Properties predicted by machine learning for possibly hypothetical materials (not simulated directly):

Calculations on YAgS2 (R-3m) with ML-HSE06 yield an estimated band-gap energy of 3.0 eV.

With ML-r²SCAN+rVV10, we obtain for Ni (100)/1L ZrS$_2$ a work of adhesion W$_{adh}$ for rigid separation of 2.1 J/m2.

Calculations on Ca$_4$AlInAg$_{18}$ (Cmm2) with ML-r2SCAN yield a ħω_p of 4.6 eV.

Calculations on non-crystalline Ga$_{0.82}$Mg$_{0.18}$O$_{1.025}$N$_{0.256}$ with ML-r2SCAN (remark: a learned potential made the glass) yield an energy of formation (E$_{form}$) of -2.0 eV atom⁻¹.

Calculations on Lu$_6$MoO$_{12}$ (R$\bar{3}$) with ML-G0W0 with spin-orbit coupling yield an estimated band-gap energy of 3.7 eV.

Calculations on Sm$_2$O$_2$S (0001) deposited on AgGaTe$_2$ (110) with ML-r²SCAN+rVV10 with HSE06 band edges (remark: 4f levels left out) yield a VBO (Sm$_2$O$_2$S relative to AgGaTe$_2$) of -1.5 eV.

With ML-r2SCAN, we obtain for FeV3O9 (C2/c) an estimated band-gap energy of 1.9 eV.

With ML-r2SCAN, we obtain for Cs$_4$YbGa$_{12}$Sb$_6$P$_4$ (P$\bar{1}$) a bulk modulus B of 42 GPa.

With ML-r2SCAN, we obtain for the Ba$_6$Nd$_2$Sc$_3$H$_3$O$_{12}$ (211) surface (P4) (remark: 4f levels left out) an IP of 3.9 eV.

Calculations on a Si-on-Ga substitution (Si$_{Ga}$) in GaN (P6$_3$mc) with ML-HSE06 (remark: further charges may be stable) yield a (1+/0) donor level above the valence band of 3.2 eV.

Calculations on Ca$_2$TiSnN$_4$ (R3m) with ML-r²SCAN+rVV10 yield a bulk modulus B of 158 GPa.

Calculations on NbNi$_4$In (Cmcm) with ML-r2SCAN yield an estimated band-gap energy of 0.0 eV.

With ML-r²SCAN+rVV10 with HSE06 band edges, we obtain for a Mg-on-Al substitution (Mg$_{Al}$) in AlSb (P6$_3$mc) (growth conditions most conducive to defect formation) (remark: further charges may be stable) a defect formation energy at mid-gap of 0.1 eV.

Calculations on Mo9O23F8 (P1) with ML-HSE06 yield an estimated band-gap energy of 3.2 eV.

Calculations on ZrNiIr$_6$ (P4/mmm) with ML-r2SCAN yield a modulus of rigidity (G) of 155 GPa.

Calculations on Pd$_3$Pt deposited on SiO$_2$ with ML-r2SCAN (remark: a learned potential made the glass; this method failed a lab check) yield a Φ$_m$,eff of 4.8 eV.

With ML-r²SCAN+rVV10, we obtain for Ga$_2$GeSe$_4$ (I$\bar{4}$) an estimated band-gap energy of 1.0 eV.

With ML-HSE06+D3, we obtain for AgCrHfS4 (Cm) a formation energy from the elements of -1.2 eV atom⁻¹.

With ML-r2SCAN, we obtain for the NaLi$_3$BaAl$_6$O$_{12}$ (01$\bar{1}$2) surface (R$\bar{3}$) (from the bulk band edges) an IP of 5.9 eV.

With ML-r2SCAN, we obtain for Y$_2$BeAl$_2$O$_7$ (P$\bar{4}$2$_1$m) (temperature: 300) a r2SCAN-BTE orientationally averaged lattice thermal conductivity at room temperature in the isotopically pure limit of 4 W/m·K.

Calculations on Pb (111) in contact with MgO (110) with ML-r²SCAN+rVV10 with HSE06 band edges yield an n-SBH of 3.1 eV.

Calculations on Mg$_{12}$BeS$_{13}$ (R3) with ML-r2SCAN yield a modulus of rigidity (G) of 25 GPa.

Calculations on an Ir-on-Fe substitution (Ir$_{Fe}$) in KFeO$_2$ (Pna2$_1$) with an ML model of the study of a defect (r²SCAN, against HSE06's band edges) (remark: further charges may be stable) yield a formation energy of the defect with the Fermi level at mid-gap, under growth conditions that favour it of 2.0 eV.

Calculations on Hg2PuF8 (C2) with ML-r2SCAN yield a m$_e$* of 24 m₀.

With ML-r2SCAN, we obtain for a neutral Zr-site vacancy (V$_{Zr}$) in ZrSnO$_4$ (P2/c) (in the zirconium-rich limit) an E$_f$ of 16.5 eV.

Calculations on Y$_2$Se$_2$S (P3m1) with ML-r²SCANh (remark: without LO-TO splitting) yield a top zone-centre optical mode of 285 cm⁻¹.

Calculations on amorphous As51Ta24Y21Ti4 oxide with an ML model of a learned potential yield a volumetric mass density of 4.9 g cm⁻³.

Calculations on the Mg$_3$Rh$_2$Si (210) surface (Fd$\bar{3}$m) with ML-r2SCAN yield an E$_{surf}$ of 1.5 J/m2.

With ML-r2SCAN, we obtain for the (201) surface of Hg(HF)F2·H2O (C2/m) (from the bulk band edges) an IP of 8.1 eV.

Calculations on Ca (001) in contact with TaN-terminated ε-TaN-structured TaN (11$\bar{2}$1) with ML-r²SCAN+rVV10 (remark: this method failed a lab check) yield a work of separation W$_{sep}$ of 1.9 J/m2.

With ML-HSE06 with spin–orbit coupling, we obtain for a Cd$_{0.1875}$Mg$_{0.8125}$S$_{0.3125}$Se$_{0.6875}$/GaAs$_{0.5625}$P$_{0.4375}$ heterostructure grown on AlP$_{0.8125}$Sb$_{0.1875}$(001) (remark: this method failed a lab check) a CBO (GaAs$_{0.5625}$P$_{0.4375}$ relative to Cd$_{0.1875}$Mg$_{0.8125}$S$_{0.3125}$Se$_{0.6875}$) of 0.1 eV.

With ML-r²SCAN+U+rVV10, we obtain for KNaTiCl6 (P21) a modulus of rigidity (G) of 8 GPa.